Estimated by a model fitted to DFT

When the Al_C-Co_i pair in C (Fd-3m) is calculated with estimated HSE06 (remark: shallow levels aren't counted), the transition level above valence band (+1/0) is 0.41 eV.

When a nearest-neighbor pair of an extra, interstitial chlorine atom and silicon substituting for aluminum in corundum (Al2O3) is calculated with ML-estimated HSE06, the binding energy (positive if they attract) (Fermi level at mid-gap) is 0.29 eV.

We ran estimated HSE06 on the Sc_Ga-C_i pair in alpha-GaN and found that its neutral-state association energy is 0.48 eV.

We ran ML-HSE06 on Pd on Si's site next to interstitial F in diamond cubic Si (Fd-3m) and found that its stabilization energy of the pair in Pd_Si(-1) + F_i(+1) → Pd_Si–F_i(0) is 1.05 eV.

When an extra Cu atom between lattice sites next to the Al-on-Hf substitution in monoclinic HfO2 is calculated with estimated HSE06, the charge-neutral pair binding energy is 5.22 eV.

We ran ML-predicted HSE06 on Sb substituting for Ca next to a H interstitial in fluorite CaF2 and found that its binding energy (positive if they attract) (Sb_Ca(-3) + H_i(-1) → Sb_Ca–H_i(-4)) is -0.45 eV.

We ran surrogate HSE06 on Be on Ge's site next to Sb on Ge's site in rutile GeO2 (remark: shallow levels aren't counted) and found that its 0/-1 charge-state transition energy above the VBM is 0.97 eV.

When a complex of chlorine substituting for tellurium and oxygen in place of one tellurium atom in cubic ZnTe is calculated with ML-predicted HSE06, the binding energy with pair and constituents neutral is 0.3 eV.